Surrogate-model predictions

formula & symmetry & system & theory & remark & result \\
\hline
monoclinic hafnium(IV) oxide & #14 & arsenic-potassium pair (As$_{\mathrm{O}}$–K$_{\mathrm{i}}$) & ML-estimated HSE06 hybrid DFT & shallow levels aren't counted & transition level ε(+2/+4) measured from the VBM 1.91 eV \\
theta-aluminum(III) oxide & - & arsenic-hafnium pair (As$_{\mathrm{Al}}$–Hf$_{\mathrm{Al}}$) & estimated HSE06 hybrid DFT & shallow levels aren't counted & transition level ε(-1/+1) measured from the VBM 5.1 eV \\